Surrogate-model predictions

[ML-predicted DFT-HSE06] ferroelectric orthorhombic hafnium oxide, Ni_i–H_i pair: pairing energy (neutral defects, energy released on pairing) = 1.34 eV